Output of a DFT surrogate for real and hypothetical materials (not first-principles results):

Compound, Space group, System, Method, Remark, Result
(1-22)-oriented triclinic Er4Hf2Se5S5 surface, P-1, from the bulk band edges, ML-r2SCAN+rVV10, 4f levels left out, E_vac − E_CBM 4.29 eV
triclinic CsTiNi2S3O13, P-1, -, ML-DFT (r2SCAN), -, estimated E_g^SOC 1.01 eV